# Predictions of a model fitted to DFT for known or invented materials (not first-principles results)

ML-r²SCAN predicts that Ti24Ni11Ir10Pd3 (P312) has a density of states at the Fermi level of 0.70 per eV per atom.